# ML estimates for materials that may not exist

We ran ML-r2SCAN+U+rVV10 on monoclinic CoGaBrCl$_{4}$ in C2 and found that its hole mass is 4.6 m_e.

When CaPuMgTeO6 in P1 is calculated with ML-r2SCAN+U, the mean electron effective mass is 20.9 m_e.

When a-GeAsTe (atomic ratio Ge:As:Te = 23:29:48) is calculated with ML-HSE06 hybrid DFT (remark: a learned potential made the glass), the estimated gap without tail states is 1.36 eV.

When orthorhombic K$_{4}$SiPd$_{3}$S$_{8}$ in F222 (at 300 kelvin) is calculated with ML-r2SCAN meta-GGA, the isotopically pure lattice thermal conductivity is 0.92 W/(m K).